Estimated by a model fitted to DFT

baddeleyite-type hafnium oxide, F_i–Fe_i center; estimated DFT-HSE06; binding energy (positive if they attract) (Fermi level at the conduction band's bottom): 0.09 eV
β-gallium oxide, Hf_Ga–Si_Ga center; ML-predicted DFT-HSE06; binding energy (positive if they attract) (Hf_Ga(+1) + Si_Ga(+1) → Hf_Ga–Si_Ga(+2)): -0.28 eV
wurtzite gallium nitride (P6_3mc), In_Ga–Cu_i center; surrogate DFT-HSE06; binding energy (positive if they attract) (In_Ga(0) + Cu_i(+1) → In_Ga–Cu_i(+1)): 0.1 eV
diamond cubic silicon, Ni_i–O_i center; ML-predicted DFT-HSE06; binding energy (positive if they attract) (between neutral defects): 0.36 eV